Estimates for ideal, clean interfaces

ML-predicted r²SCAN+rVV10 gives the Al(001)–Mo2B(101) interface (remark: this method has passed no lab check, and failed one on pairs that react) a work of separation of 4.1 J/m2.